At the ML-r2SCAN+rVV10 level, the Vac(In)^0 defect in As7 In8 N1 [F-43m] (In-rich chemical potentials) shows a defect formation energy of 3.02 eV.

At the ML-r²SCAN level, a dilute Ba solute in Mo [Im-3m] shows a heat of solution from its element of 6.23 eV.

According to ML-r2SCAN, quasi-harmonic to first order, V2Ni3Pd2 [C2/m] has a mean linear thermal expansion at 300 K by r2SCAN of 11.1 10⁻⁶/K.

At the ML-r2SCAN+rVV10 level, the (201) face of Y3CH [C2/m] shows a work function of 3.24 eV.

According to ML-r²SCAN, Cd1 Ge2 Se4 [C2/m] has an energy of formation of -0.32 eV/atom.

At the ML-r2SCAN with HSE06 band edges level, Cr3Si on c-BN(001) (remark: this method failed a lab check) shows an electron barrier of 3.26 eV.

At the ML model of the study of adsorption in HSE06+D4 (starting from r2SCAN+rVV10's structures) level, the (0001) face of ordered InAs0.5P0.5 [R3m] shows an adsorption energy of O by HSE06+D4 of 0.84 eV.

According to ML-r2SCAN+U and HSE06, C16H12BrNO [P-1] has a static permittivity of 3.99.

At the ML model of the study of a defect (r2SCAN+rVV10, against HSE06's band edges) level, the H(i) defect in As1 In1 Si1 [Imm2] (remark: further charges may be stable) shows a defect's formation energy in mid-gap, under the growth that favours it of 1.59 eV.

According to ML-r2SCAN+rVV10 with HSE06 band edges, CdO (100)/CaTiO3 (100) has a valence offset (film less substrate) of 0.59 eV.

According to ML-HSE06+SOC, GaN/In0.0625Al0.9375N on GaN(10−10) (remark: this method failed a lab check) has an electron barrier from the first layer into the second of 0.81 eV.

At the ML-r²SCAN level, the Vac(Ge)^0 defect in Cu1 Ge1 O3 [R-3] (Ge-rich chemical potentials) shows a defect formation energy of 9.30 eV.

At the ML-HSE level, Bi2 Ni1 O6 Rh1 [P2_1/c] shows an estimated band gap of 0.19 eV.

According to ML-r²SCAN, Cr3 Y1 [R-3m] has an energy of formation of 0.16 eV/atom.

At the ML-r²SCAN level, Ir3 La2 Pb4 Rh1 [P-4m2] shows a bulk modulus of 114 GPa.

At the ML-r2SCAN with HSE06's shift level, amorphous Al31.4B5.4Ca5O54.1N4.1 (remark: a learned potential made the glass; this method failed a lab check) shows an estimated Tauc gap of 5.50 eV.